{"compound": "Mg24Ti4Ni3Pd", "space_group": "Pm", "method": "ML-r²SCAN", "volume-normalized absorption cross section of a small nanosphere in water (700–1350 nm) [μm²/μm³]": 3.67}
{"compound": "TiIn5Ag3RhAu5", "space_group": "I4mm", "method": "ML-r²SCAN", "volume-normalized absorption cross section of a small nanosphere in water (700–1350 nm) [μm²/μm³]": 3.47}
{"compound": "Cu5 La3 Pt4 Si2 Sr1", "space_group": "I4/m", "method": "ML-r²SCAN", "volume-normalized absorption cross section of a small nanosphere in water (700–1350 nm) [μm²/μm³]": 5.85}
{"compound": "Mn4 Sn3 V2", "space_group": "P-3m1", "method": "ML-r²SCAN", "volume-normalized absorption cross section of a small nanosphere in water (700–1350 nm) [μm²/μm³]": 5.09}
{"compound": "Ga2 Mo1 Y5", "space_group": "Pbam", "method": "ML-r²SCAN", "volume-normalized absorption cross section of a small nanosphere in water (700–1350 nm) [μm²/μm³]": 5.17}
{"compound": "ZrThSn2", "space_group": "P4/mmm", "method": "ML-r²SCAN", "volume-normalized absorption cross section of a small nanosphere in water (700–1350 nm) [μm²/μm³]": 5.87}
{"compound": "As1 Cu8 Ga1 Zn1", "space_group": "C2/m", "method": "ML-r²SCAN", "volume-normalized absorption cross section of a small nanosphere in water (700–1350 nm) [μm²/μm³]": 3.19}
{"compound": "Al1 Y5 Zn6", "space_group": "Cm", "method": "ML-r²SCAN", "volume-normalized absorption cross section of a small nanosphere in water (700–1350 nm) [μm²/μm³]": 5.61}
{"compound": "Ca2 Pd2 Y3", "space_group": "P1", "method": "ML-r²SCAN", "volume-normalized absorption cross section of a small nanosphere in water (700–1350 nm) [μm²/μm³]": 6.50}
{"compound": "Zr6AgTa", "space_group": "Pm-3", "method": "ML-r²SCAN", "volume-normalized absorption cross section of a small nanosphere in water (700–1350 nm) [μm²/μm³]": 3.50}
{"compound": "Co5 Pt1 Zr2", "space_group": "Pbam", "method": "ML-r²SCAN", "volume-normalized absorption cross section of a small nanosphere in water (700–1350 nm) [μm²/μm³]": 2.77}
{"compound": "P3 Zn5", "space_group": "Fmmm", "method": "ML-r²SCAN", "volume-normalized absorption cross section of a small nanosphere in water (700–1350 nm) [μm²/μm³]": 3.26}
{"compound": "Ca3 Hf1 Pt8", "space_group": "R-3m", "method": "ML-r²SCAN", "volume-normalized absorption cross section of a small nanosphere in water (700–1350 nm) [μm²/μm³]": 4.71}
{"compound": "Ag2IrSi", "space_group": "P4/mmm", "method": "ML-r²SCAN", "volume-normalized absorption cross section of a small nanosphere in water (700–1350 nm) [μm²/μm³]": 6.20}
{"compound": "Y2MnSi3GeIr2", "space_group": "P21/m", "method": "ML-r²SCAN", "volume-normalized absorption cross section of a small nanosphere in water (700–1350 nm) [μm²/μm³]": 5.74}
{"compound": "Ca1 P1 Ru2 Sn1", "space_group": "I4mm", "method": "ML-r²SCAN", "volume-normalized absorption cross section of a small nanosphere in water (700–1350 nm) [μm²/μm³]": 6.94}
{"compound": "BaAc4S5", "space_group": "C2/m", "method": "ML-r2SCAN+rVV10", "volume-normalized absorption cross section of a small nanosphere in water (700–1350 nm) [μm²/μm³]": 17.1}
{"compound": "In1 Nb1 Pt6", "space_group": "P4/mmm", "method": "ML-r²SCAN", "volume-normalized absorption cross section of a small nanosphere in water (700–1350 nm) [μm²/μm³]": 2.32}
{"compound": "Er2Sc36Co15Sn3Pt", "space_group": "P63/mmc", "method": "ML-r²SCAN", "volume-normalized absorption cross section of a small nanosphere in water (700–1350 nm) [μm²/μm³]": 4.69}
{"compound": "Mn6 Si4 Ti5", "space_group": "P6_3/mmc", "method": "ML-r²SCAN", "volume-normalized absorption cross section of a small nanosphere in water (700–1350 nm) [μm²/μm³]": 3.98}
{"compound": "Ca4La6Ga3Ir4Pd", "space_group": "P4bm", "method": "ML-r²SCAN", "volume-normalized absorption cross section of a small nanosphere in water (700–1350 nm) [μm²/μm³]": 5.78}
{"compound": "Mg1 Rh4 Sc1", "space_group": "F-43m", "method": "ML-r²SCAN", "volume-normalized absorption cross section of a small nanosphere in water (700–1350 nm) [μm²/μm³]": 2.71}
{"compound": "Ba5 Ge4 Mn5 Si6", "space_group": "P6/mmm", "method": "ML-r²SCAN", "volume-normalized absorption cross section of a small nanosphere in water (700–1350 nm) [μm²/μm³]": 6.18}
{"compound": "Li2Ag3", "space_group": "I4/mmm", "method": "ML-r²SCAN", "volume-normalized absorption cross section of a small nanosphere in water (700–1350 nm) [μm²/μm³]": 1.24}